Surrogate-model predictions

1. Hf5Te4(110) [I4/m] on top of HoMg(100) [Pm-3m]: ML-predicted r2SCAN+rVV10 work of separation per unit area 1.69 J m-2